{"formula": "monoclinic C₈H₁₈Cl₃InN₂O₆", "sg": "C2", "xc": "ML-r²SCAN+U+rVV10", "valence-band density-of-states effective mass [m_e]": 11.1}
{"formula": "Cs2PbI4", "sg": "I4/mmm", "xc": "ML-r²SCAN+rVV10", "valence-band density-of-states effective mass [m_e]": 0.75}
{"formula": "orthorhombic La₂WO₇", "sg": "Pbca", "xc": "ML-r²SCAN+rVV10", "valence-band density-of-states effective mass [m_e]": 7.4}
{"formula": "FrInCl14", "sg": "P1", "xc": "ML-r²SCAN+rVV10", "valence-band density-of-states effective mass [m_e]": 8.9}